Approximate values: calculated results with some random noise added.

Question: For H as an interstitial at the interface of GaAs on Ge(001) (1.55×10¹⁴ per cm²) (remark: another sort of site lies lower), what is the partition energy (inside GaAs less inside Ge) in approximate DFT-r2SCAN? Answer: 0.35 eV.
Next is interfacial As-site Te in the Al<sub>0.25</sub>Ga<sub>0.75</sub>As/GaAs(001) heterostructure (1.56×10¹⁴ per cm²), where approximate DFT-r2SCAN puts the partition energy (inside Al0.25Ga0.75As less inside GaAs) at about -0.05 eV.
Density functional theory with approximate DFT-r2SCAN puts the partition energy (inside In0.5Al0.5As less inside InP) for Sb substituting for As or P at the In<sub>0.5</sub>Al<sub>0.5</sub>As/InP(001) interface (1.43×10¹⁴ per cm²) at about 0.0 eV.
The approximate DFT-HSE06 result for the partition energy (inside Ge less inside Si) of a substitutional Mg impurity (Ge or Si site) at the Ge-on-Si(110) interface (1.59×10¹⁴ per cm²) is about -1.09 eV.
The approximate DFT-r2SCAN value of the partition energy (inside AlN less inside GaN) for Mn substituting for Al or Ga at the AlN/GaN(0001) interface (2.85×10¹⁴ per cm²) (remark: a nearly equal site gives another shift) is about 0.0 eV.
